Machine-learning estimates for possibly hypothetical materials (not simulated directly).

ML-r2SCAN+U+rVV10 run on BaCeCl5 (C2/c, monoclinic) finished: conduction-band effective mass = 48 m0
ML-r2SCAN+rVV10 run on K2NaYI6 (R3m, rhombohedral) finished: conduction-band effective mass = 2.2 m0